ML-r²SCAN+rVV10 gives the Cd(10-10)–1L GeSe interface a unrelaxed work of separation of 0.5 J/m². ML-r²SCAN+rVV10 predicts that monolayer SnSe2 on Al(100) has a unrelaxed work of separation of 5.9 J/m². ML-r²SCAN+rVV10 predicts that the ZrSiSe–1L MoS2 interface has a unrelaxed work of separation of 0.3 J/m². ML-r²SCAN+rVV10 gives monolayer PtS2 on Ag(110) a unrelaxed work of separation of 0.9 J/m².